Estimates for ideal, clean interfaces

estimated r²SCAN+rVV10 run on LaCuO₂(01-12) with a ScPt₃(100) overlayer (remark: this method failed a lab check: work of separation) finished: work of separation = 1.72 J/m²
estimated r²SCAN+rVV10 run on Mo₅Ge₃(100) with an YZn(100) overlayer finished: work of separation = 2.89 J/m²
estimated r²SCAN+rVV10 run on ErSb(100) with a bcc W(100) overlayer finished: work of separation = 3.47 J/m²
estimated r²SCAN+rVV10 run on Fe₂O₃(01-12) with a hexagonal GaN(11-20) overlayer finished: work of separation = 2.84 J/m²